# Output of a DFT surrogate for real and hypothetical materials

Q: What does ML-r²SCAN+rVV10 give for K5ScO4 in Pmmn, no. 59?
A: The volumetric mass density is 2.5 g/cm3.

Q: What does ML-r2SCAN give for Ni2CaMgAl2F14 in C2/c, no. 15?
A: The C44 is 51 GPa.